Machine-learning estimates, not calculations

ML-r²SCAN+rVV10 predicts that a film of Ag3Sn(100) on cubic cadmium sulfide (110) (remark: this method failed a lab check: work of separation) has a separation work of 0.75 J/m². ML-r²SCAN+rVV10 predicts that I-4 Cu2ZnSnS4(100) on I-4 ZnGa2Se4(100) has a separation work of 1.08 J/m². ML-r²SCAN+rVV10 gives a film of VTc(110) on Rb2PtC2(10-10) (remark: this method failed a lab check: work of separation) a separation work of 0.56 J/m². ML-r²SCAN+rVV10 gives a film of TaNi3(001) on copper gallium diselenide (110) (remark: this method failed a lab check: work of separation) a separation work of 2.11 J/m². ML-r²SCAN+rVV10 predicts that a film of yttrium orthovanadate (100) on lithium nitride (10-10) has a separation work of 0.72 J/m². ML-r²SCAN+rVV10 predicts that thallium(0001)/B-terminated aluminium diboride-type hafnium diboride (0001) (remark: this method has passed no lab check, and failed one on pairs that react) has an ideal work of separation (W_sep) of 1.94 J/m². ML-r²SCAN+rVV10 predicts that CoAl(110) on AlF3(10−10) (rhombohedral trifluoride structure) (remark: this method failed a lab check: a work of adhesion's change between two substrates) has an ideal work of separation (W_sep) of 0.26 J/m². ML-r²SCAN+rVV10 gives P4/mbm Nb3B2(100) on Pm-3m TiTc(110) a separation work of 4.87 J/m².